Na$_2$MgSi [P6$_3$/mmc, #194] was studied in ML-r²SCAN (remark: without LO-TO splitting), where its highest Γ-point phonon frequency equals 315 cm-1.
Within ML-r²SCAN, the (111) surface of Pd5TlP [P4/mmm] is found to have an E$_{vac}$ − E$_F$ of 4.6 eV.
Within ML-r²SCAN, a neutral O-site vacancy in neodymium iridate [Fmmm, #69] (oxygen-rich environment) is found to have an energy of formation of 3.4 eV.
YAuPd$_4$In$_2$ [R$\bar{3}$m, #166] was studied in ML-r²SCAN, where its compression modulus equals 123 GPa.
Within ML-r²SCAN, crystalline TiScN2 on amorphous HfSiO4 with 4.5 O/nm² between them (remark: a learned potential made the glass) is found to have a work of separation W$_{sep}$ without relaxation of 3.3 J/m².
Within ML-r2SCAN+rVV10, KHg$_5$Br$_{11}$ [C2/m, #12] is found to have a m$_h$ of 2.8 m_0.
Within ML-r²SCAN, W$_5$NiIr$_6$ [Immm, #71] is found to have a G of 184 GPa.
amorphous Si5Ag3Sb84Se8 was studied in ML-r2SCAN with HSE06's shift (remark: a learned potential made the glass; this method failed a lab check), where its predicted Tauc-plot optical bandgap equals 0.3 eV.
CsH(100) grown on Te(10$\bar{1}$0) was studied in ML-r2SCAN+rVV10 (remark: this method failed a lab check), where its work of separation W$_{sep}$ equals 0.3 J/m².
Within ML-RPBE, the (301) surface of LaPd8 [I4/mmm] is found to have a RPBE adsorption energy of S of -1.6 eV.
Cu$_7$Au$_3$ [P$\bar{1}$, #2] was studied in ML-r²SCAN, where its plasma frequency ω$_p$ equals 7.4 eV.
1L-BiOI contacted by RuAl(110) was studied in ML-r2SCAN+rVV10, where its ideal work of separation (unrelaxed) equals 0.7 J/m².
Within ML-r²SCAN, amorphous H$_{57}$Si$_{20}$C$_9$Fe$_{14}$ (mass density 2.273 g cm⁻³) (remark: a learned potential made the glass) is found to have a static k value of 11.
amorphous 60B$_2$O$_3$-21Al$_2$O$_3$-19P$_2$O$_5$ (mol%) was studied in ML-r2SCAN+rVV10 (remark: a learned potential made the glass), where its elastic modulus equals 44 GPa.
Y$_5$RhLi$_4$ [I4/mmm, #139] was studied in ML-r2SCAN+rVV10, where its formation energy equals -0.1 eV atom⁻¹.
Within ML-r2SCAN+U, KYMnWO6 [P-1] is found to have a compression modulus of 108 GPa.